Ca2SiS4 in P21/m, No. 11, V_Ca migration, ion charge: 2, path: the easiest
functional: ML-r2SCAN on a learned potential's paths
barrier height for migration: 0.8 eV

MgCoGe(112) in P4/nmm, No. 129
functional: ML-r²SCAN
electron work function: 4.3 eV

La4Te7(101) in P-42m, No. 111
functional: ML-r²SCAN
surface energy: 0.5 J m-2

Y2W2O7(114) in I41/a, No. 88
functional: ML-r2SCAN+U
surface energy: 1.4 J m-2

a-Si0.56Al0.39La0.05O1.78
functional: ML-r²SCAN
remark: a learned potential made the glass
predicted electronic band gap taking tail states into account: 4.4 eV

Gd2MoO6 in P21/c, No. 14, V_Gd migration, ion charge: 3, path: the easiest
functional: ML-r2SCAN on a learned potential's paths
barrier height for migration: 1.9 eV

a-Te0.44Y0.32Bi0.24O1.72
functional: ML-r2SCAN+rVV10
remark: a learned potential made the glass
elastic modulus: 52 GPa

double-layer NaInI4O12
functional: ML-r2SCAN+rVV10
remark: this method failed a lab check
W_sep: 0.76 J m-2

MgGa2SnN4 in I-42m, neutral N vacancy, N-rich
functional: ML-r²SCAN
energy of formation: 2.4 eV

Nd3CuAlS7 in P63, No. 173
functional: an ML model of an optimally tuned hybrid
remark: 4f levels left out
predicted band-gap energy: 1.3 eV

ScTi2GeN2 in R-3m, No. 166
functional: ML-r²SCAN
bulk modulus K: 189 GPa

1L-MoS2/NiTe2 interface
functional: ML-r2SCAN+rVV10 with HSE06 band edges
remark: this method failed a lab check
Ec − EF at the interface: 0.5 eV

VCu2Sb2(111) in P4/nmm, No. 129
functional: ML-r2SCAN+rVV10
electron work function: 4.5 eV

ScPdAs(100) in F-43m, No. 216
functional: an ML model of the study of adsorption in HSE06 (starting from r2SCAN's structures)
HSE06 adsorption energy of CO: -1.0 eV

GaSb/AlAsSb (Sb fraction 0.75), strained to InP (001)
functional: ML-HSE06+SOC
remark: this method failed a lab check
barrier height for holes going from the first layer to the second layer: 0.7 eV

P42/nmc HfO2(001)/Fm-3m CaSe(100) junction
functional: ML-r2SCAN+rVV10 with HSE06 band edges
barrier height for holes going from the film to the substrate: -3.5 eV

Mn3Al4Ga8C12 in P63/mmc, No. 194
functional: ML-r²SCAN
predicted band-gap energy: 0.0 eV

NiAl(110)/corundum-structured In2O3(0001) stack
functional: ML-r2SCAN+rVV10
remark: this method failed a lab check
ideal work of separation: 1.6 J m-2

Zr in P63/mmc, dilute S solute
functional: ML-r²SCAN
ΔH_sol (elemental solute reference): -1.3 eV

Ca10As2S7 in C2/m, Ca on As's site, in the growth that favours it most
functional: ML-r2SCAN with HSE06 band edges
remark: further charges may be stable
formation energy (EF = Eg/2): 2.0 eV

Pt2Cu5Ge in Pbam, No. 55
functional: ML-r²SCAN
predicted band-gap energy: 0.0 eV

Mo5Zn3(101) in I4/mcm, No. 140
functional: ML-PBEsol
electron work function: 4.5 eV

amorphous Mg56Si25Ta12Al7 oxide
functional: ML-HSE06
remark: a learned potential made the glass
predicted electronic band gap taking tail states into account: 5.2 eV

CaGa6Sb2Au15 in Pmna, (101) surface
functional: an ML model of the study of adsorption in HSE06+D4 (starting from r2SCAN's structures)
ΔE_H* (HSE06+D4): -0.2 eV